None of the values below was calculated or measured; each is a machine-learned estimate of what the named method would yield. Some random noise has been added.

The predicted relaxed work of separation for a layer of Sn(100) on a substrate of C54-type TiSi2(001) with Cl impurities at 1.1e15 cm⁻² sandwiched between them (remark: not checked against measurements), using estimated r2SCAN, is 0.3 J/m2.
System: the AgMg(110)/Si-ended Ti3SiC2(0001) (312 MAX structure) interface after the addition of 12.3 Zr atoms per square nanometre (remark: this method has passed no lab check, and failed one on pairs that react); functional: estimated r2SCAN+rVV10; relaxed interfacial work of separation: 2.8 J/m².
With the estimated r2SCAN functional, the work of adhesion (energy per area to part the interface into relaxed surfaces, leaving the impurity where the energy is lower) for a film of Ir(001) on β-gallia-type Ga2O3(100) with 0.11 ML of N at the interface (remark: not checked against measurements) works out to 0.5 J/m².
The relaxed work of separation (impurity left on the energetically preferred surface) obtained with estimated r2SCAN for Ce(111)/Sr-ended SrHfO3(101) (orthorhombic perovskite structure) with an amount of H equivalent to 0.20 ML between film and substrate (remark: not checked against measurements) is 1.0 J/m2.
For a system consisting of an interface holding F at a coverage of 2/3 ML between AgMg(110) and LaScO3(100) (orthorhombic perovskite structure) (remark: this method failed a lab check: a work of adhesion's change between two substrates), the estimated r2SCAN+rVV10 relaxed separation work (lower of the values for leaving the impurity on the film or on the substrate) is 1.2 J/m².
When Pd(001) in contact with In2O3(110) (bixbyite structure) across an interface containing O at a coverage of 1.11 ML (remark: not checked against measurements) is treated with estimated r2SCAN, the relaxed film-substrate work of separation is 0.1 J/m2.
We consider the Zn(0001)-on-V-ended V3Si(111) (A15 structure) interface carrying 4.0e14 atoms/cm² of O (remark: not checked against measurements), for which the estimated r2SCAN separation energy per unit area (after relaxation, impurity kept on the side that minimizes the energy) is 1.38 J/m2.
As for pseudobrookite-type Ta3N5(011) coated with Ag(111), with 1.2e15 atoms/cm² of B at the boundary (remark: not checked against measurements), the relaxed interfacial work of separation with estimated r2SCAN comes out at 0.9 J/m².
Density functional theory with estimated r2SCAN puts the relaxed work of separation (cost per unit area of detaching the film, with the impurity on the more favourable face) for the Cu(111)/Ga2O3(100) (β-gallia structure) boundary decorated with 5.7e14 C atoms per square centimetre (remark: not checked against measurements) at about 0.11 J/m².
This section concerns Cu(111) on Al2O3(11-20) (corundum structure) with 1/4 ML of B trapped beneath the film (remark: this method failed a lab check: a work of adhesion's change between two substrates), whose relaxed film-substrate work of separation in estimated r2SCAN+rVV10 is 1.53 J/m².
The table lists the estimated r2SCAN separation energy per unit area (after relaxation, impurity kept on the side that minimizes the energy) for the Cr(110)/baddeleyite-type HfO2(111) boundary decorated with 1/2 ML of F (remark: not checked against measurements) as 1.4 J/m2.
Our estimated r2SCAN estimate of the work of separation after relaxation for In(101) on Ta-ended Ta2N(0001) (ε-Fe2N structure) with an amount of H equivalent to 2/3 ML between them (remark: not checked against measurements) is 2.0 J/m2.
Next is the Li(110)/Nb-ended aluminium diboride-type NbB2(0001) junction incorporating H at 0.60 monolayer coverage (remark: this method has passed no lab check, and failed one on pairs that react), where estimated r2SCAN+rVV10 puts the work of separation after relaxation at 1.8 J/m².
The estimated r2SCAN+rVV10 functional places the impurity-modified work of separation for W(110)/WSi2(101) (molybdenum disilicide structure) with Cl at 0.36 monolayer coverage between film and substrate (remark: this method has passed no lab check, and failed one on pairs that react) at 1.2 J/m2.
For ThO2(111) (fluorite structure) covered first with a sheet density of 5.3e14 C atoms per cm² and then with NiAl(110) (remark: not checked against measurements), we find the estimated r2SCAN work of separation after relaxation to be about 0.37 J/m².
In this work, the interfacial work of separation (both surfaces relaxed, impurity retained by the one that binds it more strongly) for Be(0001) on rock salt-type KBr(110) with F at a dose of 1.3e15 cm^-2 trapped beneath the film (remark: not checked against measurements) at the estimated r2SCAN level is about 0.1 J/m2.
Method: estimated r2SCAN+rVV10; property: relaxed work of separation; structure: Sb(0001) deposited over B at a coverage of 1.83 ML on NiSi(011) (MnP structure) (remark: this method has passed no lab check, and failed one on pairs that react); value: 0.6 J/m2.
